{"compound": "Nb₄Ta₂Sn₃C₃", "space_group": "C2/c", "method": "ML-r2SCAN", "plasma frequency [eV]": 4.8}
{"compound": "RbGaSi₂Te", "space_group": "Imma", "system": "(103) surface plane", "method": "ML-r2SCAN+rVV10", "surface formation energy [J m⁻²]": 0.5}
{"compound": "Ni4B3 on CdS(000-1)", "method": "ML-r2SCAN", "specific interfacial energy [J m⁻²]": 1.3}
{"compound": "Fe₂Ni₁₃Bi₂Sb₃", "space_group": "Cmmm", "system": "(110) surface plane", "method": "ML-r2SCAN", "WF [eV]": 4.4}
{"compound": "K solute in hcp Co at 600 K", "method": "ML-r2SCAN", "intergranular segregation free energy [eV]": -1.7}
{"compound": "amorphous cobalt-boron-carbon (70 at.% Co, 18 at.% B and 12 at.% C)", "method": "ML-r2SCAN", "remark": "a learned potential made the glass", "energy of formation from the elements [eV/atom]": 0.1}
{"compound": "PrPd5Al2", "space_group": "I4/mmm", "method": "ML-r2SCAN", "plasma frequency [eV]": 4.0}
{"compound": "Ba₃In₂P₄", "space_group": "C2/c", "system": "potassium-on-barium substitution", "method": "ML-r2SCAN+rVV10 with HSE06 band edges", "remark": "further charges may be stable", "acceptor level (0/−) above E_v [eV]": 0.0}